Machine-learning estimates, not calculations

film of orthorhombic Nb3B4(001) on hexagonal Nb3S4(10-10) by ML-estimated r²SCAN+rVV10 → work of separation 2.89 J/m²
I41/amd TaBO4(110) on P4/nmm SmSF(001) by ML-estimated r²SCAN+rVV10 → work of separation 0.65 J/m²
film of orthorhombic SrNbO3(101) on cubic TaIr3(110) by ML-estimated r²SCAN+rVV10 → work of separation 3.16 J/m²
film of cubic LaPb3(100) on bcc Mo(100) by ML-estimated r²SCAN+rVV10 → work of separation 2.85 J/m²
V-terminated SrVO3(001) (cubic perovskite structure) with a Pt(111) overlayer by ML-estimated r²SCAN+rVV10 (remark: this method has passed no lab check, and failed one on pairs that react) → work of separation 1.6 J/m²
film of MAX-phase Ti2GaN(0001) on SnSe(010) [Cmcm] by ML-estimated r²SCAN+rVV10 (remark: this method failed a lab check: work of separation) → work of separation 2.93 J/m²
film of tetragonal Cu2CdSnS4(001) on cubic NaCl(100) by ML-estimated r²SCAN+rVV10 → work of separation 0.35 J/m²
R-3m Pt3Te4(0001) on P-31m InSiTe3(0001) by ML-estimated r²SCAN+rVV10 (remark: this method failed a lab check: work of separation) → work of separation 0.45 J/m²
film of cubic Nb3Ge(100) on cubic CsH(100) by ML-estimated r²SCAN+rVV10 (remark: this method failed a lab check: work of separation) → work of separation 1.06 J/m²
MgSiN2(100) (β-NaFeO2 structure) with a NiAl(110) overlayer by ML-estimated r²SCAN+rVV10 (remark: this method failed its lab check) → work of separation 1.81 J/m²
film of hexagonal BaAg5(0001) on monoclinic CaGa4O7(110) by ML-estimated r²SCAN+rVV10 (remark: this method failed a lab check: work of separation) → work of separation 1.65 J/m²
film of MoSi2-type TaNi2(001) on WC-type MoP(10-10) by ML-estimated r²SCAN+rVV10 → work of separation 4.56 J/m²
film of orthorhombic VB(010) on rhombohedral LaCuO2(01-12) by ML-estimated r²SCAN+rVV10 (remark: this method failed a lab check: work of separation) → work of separation 2.52 J/m²
film of tetragonal Hf3Ge2(110) on orthorhombic Al2TiO5(010) by ML-estimated r²SCAN+rVV10 (remark: this method failed a lab check: work of separation) → work of separation 2.54 J/m²
film of WC-type MoP(10-11) on hexagonal Nb2GaC(0001) by ML-estimated r²SCAN+rVV10 → work of separation 4.75 J/m²
YSi(111) (CrB structure) with an Ag(001) overlayer by ML-estimated r²SCAN+rVV10 (remark: this method has passed no lab check, and failed one on pairs that react) → work of separation 1.84 J/m²